Learned estimates of DFT results for materials that may not exist.

Li5Zn2InSn2S10 in P-1 was studied in ML-r2SCAN+rVV10, where its estimated energy gap equals 2.38 eV.
Rb2SrP2O7 in C2/c was studied in ML-r²SCAN, where its estimated energy gap equals 5.60 eV.
InMo2Se4 in R-3m was studied in ML-vdW-DF3-opt2, where its estimated energy gap equals 0.00 eV.
SrLa2Sn3 in Immm was studied in ML-r2SCAN+rVV10, where its estimated energy gap equals 0.00 eV.